Estimated by a model fitted to DFT

compound & method & remark & work of separation [J/m²] \\
\hline
NbC(100) grown on FeAl3Si2(110) & ML-r2SCAN+rVV10 & - & 2.53 \\
TiW(111) [bcc (111)] grown on ZnTe(111)A & ML-r2SCAN+rVV10 & this method failed a lab check: work of separation & 2.74 \\
Pd3Te2(010) grown on TiNiSn(110) & ML-r2SCAN+rVV10 & this method failed a lab check: work of separation & 2.46 \\
TiAl(101) deposited on anti-anatase-type Mo2N(101) & ML-r2SCAN+rVV10 & this method has passed no lab check, and failed one on pairs that react & 4.21 \\
P4/mmm NbIr(101) on Pca21 CoAsS(010) & ML-r2SCAN+rVV10 & this method failed a lab check: work of separation & 2.5 \\
CaPdF6(01-12) grown on YCrO3(001) & ML-r2SCAN+rVV10 & - & 1.5 \\
Pd3Sn(100) grown on ZnRh2O4(100) & ML-r2SCAN+rVV10 & this method failed a lab check: work of separation & 1.98 \\
Cmcm YGe(010) on P63/mmc Pt2B(0001) & ML-r2SCAN+rVV10 & - & 3.19 \\
Bi3Se4(0001) grown on HfO2(010) (Pbca) & ML-r2SCAN+rVV10 & this method failed a lab check: work of separation & 0.68 \\
Nb3B4(001) grown on MgSb2O6(001) & ML-r2SCAN+rVV10 & this method failed a lab check: work of separation & 4.78 \\
Ag(110) grown on W5Si3(110) & ML-r2SCAN+rVV10 & - & 2.49 \\
P21/m ZrSe3(001) on Pbcn CaNb2O6(010) & ML-r2SCAN+rVV10 & - & 0.33 \\
Ag(111) grown on LaRh2(110) & ML-r2SCAN+rVV10 & - & 2.32 \\
Pm-3n V3Sn(100) on Pm-3m ScAl3(111) & ML-r2SCAN+rVV10 & - & 2.84 \\
Be(0001) deposited on fluorite-type CaF2(111) & ML-r2SCAN+rVV10 & this method failed a lab check: a work of adhesion's change between two substrates & 0.43 \\
ZrB2(10-11) grown on Pt(110) & ML-r2SCAN+rVV10 & - & 4.78 \\
P6222 NbSi2(0001) on Pm-3m LuMg(110) & ML-r2SCAN+rVV10 & - & 2.9 \\
I-42m Cu2HgSiTe4(001) on F-43m InP(100) & ML-r2SCAN+rVV10 & - & 1.36 \\
Fm-3m ScS(100) on Pnma PtGe(011) & ML-r2SCAN+rVV10 & - & 1.37 \\
F-43m InAs(110) on Pm-3m BaZrO3(100) & ML-r2SCAN+rVV10 & - & 0.68 \\
Au(110) grown on orthorhombic perovskite BaTiO3(010) & ML-r2SCAN+rVV10 & this method failed a lab check: work of separation & 0.93 \\
TaSi2(0001) grown on Au(111) & ML-r2SCAN+rVV10 & - & 2.77 \\
Ru(0001) grown on InSiTe3(0001) & ML-r2SCAN+rVV10 & this method failed a lab check: work of separation & 1.83 \\
Fd-3m Si(100) on Pnnm FeAs2(010) & ML-r2SCAN+rVV10 & - & 2.07 \\
V(110) deposited on rock salt-type CaO(001) & ML-r2SCAN+rVV10 & this method failed a lab check: a work of adhesion's change between two substrates & 1.22 \\
hexagonal NbN(10-10) grown on InTe(111) & ML-r2SCAN+rVV10 & - & 0.83 \\
Bi2Se3(0001) grown on Ba2OTe(001) & ML-r2SCAN+rVV10 & - & 0.36 \\
GeS(001) grown on Gd2Ti2O7(110) & ML-r2SCAN+rVV10 & - & 0.59 \\
NiAl(110) deposited on rock salt-type VN(110) & ML-r2SCAN+rVV10 & this method has passed no lab check, and failed one on pairs that react & 3.13 \\
Pb(111) on Mo-ended MoB2(0001) (rhombohedral MoB2 structure) & ML-r2SCAN+rVV10 & this method has passed no lab check, and failed one on pairs that react & 2.52 \\
SrSn2As2(0001) grown on LaZn5(0001) & ML-r2SCAN+rVV10 & - & 1.03 \\
Im-3m W(110) on R-3m Sr2NI(10-14) & ML-r2SCAN+rVV10 & this method failed a lab check: work of separation & 1.15 \\